A fitted model's guesses for real and hypothetical materials (not calculations)

When the (11-20) face of Ag3CaSr2 (space group P-3m1) is calculated with ML-RPBE, the DFT-RPBE adsorption energy E_ads of H is -0.31 eV.